Provenance: each value below was estimated by a machine-learned model emulating the named method, and none was calculated or measured. Some random noise has been added.

The predicted separation energy per unit area (after relaxation, impurity kept on the side that minimizes the energy) for the Ru(0001)/ZrO<sub>2</sub>(-111) (baddeleyite structure) stack with 9.0 chlorine atoms per square nanometre between the layers (remark: this method failed a lab check: a work of adhesion's change between two substrates), using estimated r2SCAN+rVV10, is about 0.8 J m-2.
According to estimated HSE06, the binding energy of the complex (neutral pair from neutral constituents, positive if bound) for a Fe–Ti defect pair (Fe_Ge–Ti_i) in diamond-cubic Ge (No. 227) equals 2.6 eV.
When one carbon atom in place of a host Ge atom at the La/Ge(110) interface (remark: an idealized interface) is treated with estimated r²SCAN, the segregation energy (minimum dopant energy over interface sites minus its energy within the semiconductor) is -0.5 eV.
Entry for an As–P defect pair (As(Ge)–P(Ge)) in zinc blende Si₀.₅Ge₀.₅ (F4̄3m, long-range-ordered alloy): estimated HSE06 E_bind for neutral defects (energy released on pairing) = about 0.4 eV.
In estimated r2SCAN+rVV10, the work of separation after relaxation associated with La<sub>2</sub>SiO<sub>5</sub>(-101) (X1 oxyorthosilicate structure) covered first with sulfur impurities at 9.0e14 cm⁻² and then with W(110) (remark: this method failed a lab check: a work of adhesion's change between two substrates) is 0.63 J m-2.
Within estimated HSE06, the complex binding energy for neutral pair from neutral constituents (energy cost of separating the pair) for a P–Ni defect pair (P_La–Niᵢ) in hexagonal lanthanum oxide comes to about 2.05 eV.
For Hf-terminated HfB<sub>2</sub>(0001) (aluminium diboride structure) coated with In(101), with carbon at a dose of 7.8e14 cm^-2 at the boundary (remark: not checked against measurements), estimated r²SCAN gives the relaxed separation work (lower of the values for leaving the impurity on the film or on the substrate) as 2.2 J m-2.
The estimated r²SCAN value of the solute segregation energy (energy with the dopant at its preferred interface site less that with it in the semiconductor) for an interstitial platinum atom at the interface of Si(100) with an overlayer of Cr<sub>3</sub>Ga (remark: an idealized interface) is -2.9 eV.
The estimated HSE06 value of the binding energy Eb (neutral pair from neutral constituents, > 0 is attractive) for a pair made of a Pt interstitial defect and a Zn atom occupying a Ga lattice site in zinc-blende gallium(III) arsenide (F-43m, No. 216) is 1.59 eV.
The value we adopt for the estimated HSE06 complex binding energy (neutral defects, energy cost of separating the pair) of a pair made of a B interstitial and a W interstitial in aluminium arsenide is 2.1 eV.
Estimated HSE06 pair binding energy (neutral defects, energy cost of separating the pair) for a defect pair of a vanadium interstitial and a Mn atom occupying an Al lattice site in θ-alumina: 4.0 eV.
